Machine-learning estimates, not calculations

Cl at a site normally held by N adjacent to one Li atom in an interstitial position in hexagonal GaN was studied in ML-HSE06 (remark: shallow levels aren't counted), where its +3/+1 thermodynamic level (from VBM) equals 2.51 eV. Si on In's site next to Ti on In's site in zinc-blende InP (F-43m) was studied in ML-estimated HSE06, where its binding energy (Fermi level at mid-gap) equals -0.29 eV. Within ML-predicted HSE06, the Be_W-Mg_W complex in 2H-WS2 (P63/mmc) is found to have an association energy for Be_W(-2) + Mg_W(-1) → Be_W–Mg_W(-3) of 0.15 eV. Within ML-predicted HSE06, Ta replacing a Zn atom paired with Ti replacing a Zn atom in zinc-blende ZnS is found to have a pair binding energy at total charge +1 of 0.24 eV.